Machine-learning estimates (not calculations):

With ML-DFT (r2SCAN), we obtain for the (010) surface of AgMgGaTe3 (space group Cm) a F adsorption energy (r2SCAN) of -0.44 eV.

With an ML model of the study of a defect (r2SCAN, against HSE06's band edges), we obtain for Na(i) in YTa3N6 (space group P21/m) (remark: further charges may be stable) a defect formation enthalpy at mid-gap EF under the growth conditions most favourable to the defect of 3.23 eV.

Calculations on Mn2Nb2O7 (space group C2/m) with ML-GW (G0W0@r2SCAN) yield an estimated VBM–CBM gap of 3.42 eV.

With ML-DFT (r2SCAN), we obtain for Cd in Al at 700 K a grain boundary segregation free energy of -0.37 eV.

Calculations on the (213) surface of ordered Ba0.5Ca2.5Zn2 (space group P4/mmm) with an ML model of the study of adsorption in HSE06 (starting from r2SCAN's structures) yield a ΔE_ads(CO) at the HSE06 level of -1.28 eV.

Calculations on BaSr18Cu4Pd7 (space group Cm) with ML-r2SCAN+rVV10 yield an incompressibility of 21.6 GPa.

With ML-r2SCAN+U, we obtain for Ag2MgCoO4 (space group P2/m) an incompressibility of 151 GPa.

Calculations on orthorhombic Sr3P4 (010) with a cubic Ta (110) overlayer with ML-r2SCAN+rVV10 (remark: this method failed a lab check) yield a separation work of 2.46 J/m^2.